Surrogate-model predictions

Q: What does surrogate r2SCAN+rVV10 give for a cubic Laves phase PrMg2(111)/hexagonal C(0001) stack?
A: The work of separation (WoS) is 0.78 J/m^2.